# Predictions of a model fitted to DFT for possibly hypothetical materials (not calculations)

At the ML-HSE06+SOC level, CdS/AlAs0.125Sb0.875 on InP(110) (remark: this method failed a lab check) shows a hole barrier from the first layer into the second of -1.90 eV.

According to ML-HSE06+SOC, the Ge0.9375Si0.0625–Si heterointerface, (001) orientation, at the in-plane lattice constant of Ge0.9Sn0.1 (remark: this method failed a lab check) has a hole barrier from the first layer into the second of 0.44 eV.

According to ML-HSE06+SOC, the Ge–Cd0.1875Zn0.8125Se heterointerface, (110) orientation, at the in-plane lattice constant of Si0.63Ge0.37 (remark: this method failed a lab check) has a hole barrier from the first layer into the second of 1.46 eV.

At the ML-HSE06+SOC level, In0.75Ga0.25As/Al0.375Ga0.625As0.0625Sb0.9375 on In0.9375Ga0.0625As(001) (remark: this method failed a lab check) shows a hole barrier from the first layer into the second of -0.39 eV.

At the ML-HSE06+SOC level, the Sn0.09375Si0.90625–Si0.0625Ge0.84375Sn0.09375 heterointerface, (001) orientation, at the in-plane lattice constant of Si0.34375Ge0.65625 (remark: this method failed a lab check) shows a hole barrier from the first layer into the second of -0.74 eV.

According to ML-HSE06+SOC, the Ga0.3125In0.6875As–Al0.75In0.25Sb heterointerface, (001) orientation, at the in-plane lattice constant of GaSb (remark: this method failed a lab check) has a hole barrier from the first layer into the second of -0.27 eV.

According to ML-HSE06+SOC, the Zn0.625Cd0.375S0.625Se0.375–Zn0.5Hg0.5S heterointerface, (110) orientation, at the in-plane lattice constant of Hg0.3125Zn0.6875Se (remark: this method failed a lab check) has a hole barrier from the first layer into the second of -0.07 eV.

According to ML-HSE06+SOC, the AlP0.0625As0.9375–Al0.75Ga0.25As0.75Sb0.25 heterointerface, (110) orientation, at the in-plane lattice constant of InP (remark: this method failed a lab check) has a hole barrier from the first layer into the second of -0.39 eV.